GaRh2Y in Pnma was studied in ML-r2SCAN meta-GGA, where its ΔH_f equals -0.87 eV atom⁻¹. Interstitial yttrium (Y_i) in YOF in R-3m was studied in ML-r2SCAN with HSE06 band edges (remark: further charges may be stable), where its (1+/0) donor level above the valence band equals 5.59 eV. Within ML-r2SCAN meta-GGA, SnInAu2Li4 in Pmmm is found to have a ΔH_f of -0.50 eV atom⁻¹. Li2MnGaW9C2 in I-43m was studied in ML-r2SCAN meta-GGA, where its ΔH_f equals 0.04 eV atom⁻¹. Within ML-r2SCAN meta-GGA, Au3Ru12Ag6Cu2In in P-62m is found to have an estimated VBM–CBM gap of 0.00 eV. SbPtCo2 in Fm-3m was studied in ML-r2SCAN meta-GGA, where its electron-phonon resistivity at 300 K equals 20.1 micro-ohm cm. amorphous Si96La4 oxynitride with 20% N was studied in ML-r2SCAN meta-GGA (remark: a learned potential made the glass), where its estimated energy gap including band tails equals 3.60 eV. TaHf5Ge4 in P4/m was studied in ML-r2SCAN meta-GGA, where its compression modulus equals 154 GPa. Within ML-r2SCAN+rVV10, Nb6LiCl19 in Pmma is found to have a m_h* of 5.5 m₀. Within ML-r2SCAN meta-GGA, KLiPdCl6 in P-31c is found to have a m_h* of 9.1 m₀. Within ML-HSE06 hybrid DFT, La on Li's site in LiBeN in P21/c (remark: further charges may be stable) is found to have a (1+/0) donor level above the valence band of 3.30 eV. Within ML-r2SCAN+rVV10, C6B3CsN2O6 in P-1 is found to have a shear elastic modulus of 7.6 GPa. Co3Ca2Li4Si2O14 in P21 was studied in ML-r2SCAN meta-GGA (remark: without LO-TO splitting), where its highest-frequency Γ mode without LO–TO splitting equals 944 cm-1. Interstitial hydrogen (H_i) in PdSeO3 in P21/m was studied in ML-DD-RSH-CAM (remark: further charges may be stable), where its (1+/0) donor level above the valence band equals 2.28 eV. non-crystalline Si0.92N0.08:H (13 at.% H, density 2.346 g/cm³) was studied in ML-r2SCAN meta-GGA (remark: a learned potential made the glass), where its static relative permittivity equals 15.8. Within ML-HSE06 with spin–orbit coupling, CdS0.4375Se0.5625/GaAs0.5625Sb0.4375 on GaAs0.5625Sb0.4375(001) (remark: this method failed a lab check) is found to have a valence band lineup (CdS0.4375Se0.5625 measured from GaAs0.5625Sb0.4375) of -1.32 eV. V3Nb3Sb2 in R32 was studied in ML-r2SCAN meta-GGA, where its estimated VBM–CBM gap equals 0.00 eV. Al7Ti3Si2 in Immm was studied in ML-r2SCAN meta-GGA, where its ħω_p equals 3.52 eV. Within ML-r2SCAN with HSE06 band edges, thulium substituting for nitrogen (Tm_N) in TlTbN6O18 in Cmmm (in the growth environment that most promotes this defect) (remark: further charges may be stable) is found to have a formation energy with the Fermi level at midgap of 3.44 eV. the CdS0.5625Se0.4375–In0.3125Al0.1875Ga0.5P heterointerface, coherently strained to (001)-oriented InP was studied in ML-HSE06 with spin–orbit coupling (remark: this method failed a lab check), where its valence band lineup (CdS0.5625Se0.4375 measured from In0.3125Al0.1875Ga0.5P) equals -0.73 eV. Antimony substituting for tellurium (Sb_Te) in AlMg2LiTe4 in I-4 was studied in ML-r2SCAN+rVV10 with HSE06 band edges (remark: further charges may be stable), where its (0/1−) acceptor level above the valence band equals 1.35 eV. Within ML-HSE06 with spin–orbit coupling, the Si0.8125Ge0.1875–Si0.875Ge0.125 heterointerface, coherently strained to (001)-oriented Si0.40625Ge0.59375 (remark: this method failed a lab check) is found to have a conduction band lineup (Si0.875Ge0.125 measured from Si0.8125Ge0.1875) of -0.05 eV. Within ML-r2SCAN meta-GGA, C in Ir at 650 K is found to have a ΔG_seg at grain boundaries of -1.20 eV. Within ML-r2SCAN+rVV10, Cu(111) on LaInO3(100) (orthorhombic perovskite structure) (remark: this method failed a lab check) is found to have an ideal work of separation of 1.37 J m-2.